Task: estimate the ML-r2SCAN result for a-P–Y–O (26.7 at.% P, 2.6 at.% Y and 70.7 at.% O) (remark: a learned potential made the glass).
Answer: ε_s 5.50

Task: estimate the ML-r2SCAN result for a-Hf–Si–Ge–O (25 at.% Hf, 6.3 at.% Si, 2 at.% Ge and 66.7 at.% O) (remark: a learned potential made the glass).
Answer: ε_s 14.4

Q: What does ML-r2SCAN give for amorphous Sn57Lu22In16Zr5 oxide (remark: a learned potential made the glass)?
A: The ε_s is 15.4.

Q: What does ML-r2SCAN give for amorphous Al58Si42 oxynitride with 52% N (remark: a learned potential made the glass)?
A: The ε_s is 8.7.